Surrogate-model predictions

{"compound": "CaF2", "space_group": "Fm-3m", "system": "Be on Ca's site next to interstitial O", "method": "ML-HSE06", "binding energy E_b for Be_Ca^{0} + O_i^{0} ⇌ (Be_Ca-O_i)^{0} (positive = bound) [eV]": 0.73}